Every entry in this file is a machine-learned estimate of what the listed functional would return, not a calculated or measured result. Some random noise has been added.

The ML-estimated HSE pairing energy for neutral defects (positive if bound) for the Alᵢ–Be_Ge center in tetragonal GeO₂ is about 6.9 eV.
The ML-estimated HSE prediction for the association energy (> 0 is attractive) for neutral defects of the (v(Hf) + H(O)) complex in HfZrO4 (Pc, #7, compositionally ordered alloy) is 4.0 eV.
For reference, the ML-estimated HSE binding energy of the complex (positive = bound) for neutral defects for Fe on Cu's site next to interstitial Ru in Cu2O (Pn-3m) is about 2.4 eV.
With exchange and correlation described by ML-estimated HSE, the binding energy Eb (energy cost of separating the pair) for neutral defects for Cl at an interstitial site adjacent to a Li-for-Zn substitution in B4 ZnO is about 1.5 eV.
Based on ML-estimated HSE, the pair binding energy (energy cost of separating the pair) for neutral pair from neutral constituents for the S_As-Pd_i associate in zinc blende gallium arsenide is estimated at 0.90 eV.
If you need the binding energy (positive if they attract) (between neutral defects) for a H<sub>i</sub>-Hf<sub>i</sub> pair in MgO, ML-estimated HSE gives 4.3 eV.
Property: association energy (energy released on pairing, with all species neutral); system: 1L-MoSe₂ with substitutional Sb on the Mo site sitting right next to Fe substituting for Mo; ML-estimated HSE value: about 1.2 eV.
For the Ti_Zn–Vac_Se complex in ZnSe, the binding energy (positive if they attract) (between neutral defects) expected from ML-estimated HSE is 1.03 eV.
As for the H_S-Sb_S complex in zinc-blende ZnS (F-43m), the E_bind (isolated defects minus complex) for neutral defects with ML-estimated HSE comes out at 1.12 eV.
If you need the binding energy (positive if they attract) (between neutral defects) for a nearest-neighbor C_O–Y_Zn pair in ZnO (zinc oxide), ML-estimated HSE gives about 1.2 eV.
The entry for a pair of adjacent defects in 1L-WS₂ comprising the Ga-on-W substitution and an extra B atom on the monolayer records the ML-estimated HSE defect-pair binding energy (all species neutral, positive for attraction) as about 3.75 eV.
Within ML-estimated HSE, the binding energy (positive if they attract) (between neutral defects) for a pair made of Na substituting for Si and Co in an interstitial position in 4H-silicon carbide comes to 4.0 eV.
According to ML-estimated HSE, the E_bind (energy cost of separating the pair) for neutral defects for a Ba-for-Si substitution paired with a Hf-for-Si substitution (Ba_Si–Hf_Si) in alpha-quartz SiO2 (P3221, #154) equals 0.1 eV.
As for Bi on O's site next to Ta on La's site in rhombohedral LaAlO3 (R-3c), the binding energy (energy cost of separating the pair) for neutral pair from neutral constituents with ML-estimated HSE comes out at 5.9 eV.
If you need the E_b for neutral defects (isolated defects minus complex) for Mn incorporated on the Ti sublattice complexed with Se incorporated on the O sublattice in rutile TiO2, ML-estimated HSE gives 1.4 eV.
Evaluating the binding energy (positive if they attract) (between neutral defects) for the complex formed by an Ag interstitial and a vanadium interstitial in rhombohedral AlLaO3 with ML-estimated HSE gives 0.7 eV.
The ML-estimated HSE value of the association energy (positive = bound) for neutral pair from neutral constituents for Mn incorporated on the Ti sublattice neighboring a Sr vacancy defect (MnTi–VSr) in tetragonal strontium titanium trioxide (No. 140) is -0.2 eV.
ML-estimated HSE puts the association energy (neutral defects, energy cost of separating the pair) for a vacancy of Te next to Sb on Te's site in zinc-blende CdTe (F-43m) at 1.84 eV.
